two-layer CsB(OH)₄; ML-r2SCAN+rVV10 (remark: this method failed a lab check); work of separation 0.47 J m-2
two-layer BiSe₂; ML-r2SCAN+rVV10 (remark: this method failed a lab check); work of separation 0.34 J m-2
two-layer NbRuS₄; ML-r2SCAN+rVV10 (remark: this method failed a lab check); work of separation 0.37 J m-2
bilayer TiNbSe4; ML-r2SCAN+rVV10 (remark: this method failed a lab check); work of separation 0.36 J m-2